Surrogate-model predictions

According to ML-predicted HSE06, Fe occupying one Al site in the first coordination shell of Ba at a site normally held by Al in α-Al2O3 (R-3c) has a defect-pair binding energy for Ba_Al(+1) + Fe_Al(+2) → Ba_Al–Fe_Al(+3) of 0 eV.